Machine-learning estimates, not calculations

the Au (111) (Fm-3m)/Mg4Nb2O9 (0001) (P-3c1) interface was studied in surrogate r2SCAN+rVV10 (remark: this method failed a lab check: work of separation), where its W_sep equals 0.85 J/m^2. Within surrogate r2SCAN+rVV10, the BP (100) (F-43m)/ZnP2 (001) (P4_32_12) interface is found to have a W_sep of 1.56 J/m^2. Within surrogate r2SCAN+rVV10, the TaB2 (10-11) (P6/mmm)/MoC (10-10) (P-6m2) interface is found to have a W_sep of 3.82 J/m^2. the Be (0001) (P6_3/mmc)/FePt (101) (P4/mmm) interface was studied in surrogate r2SCAN+rVV10, where its W_sep equals 4.18 J/m^2.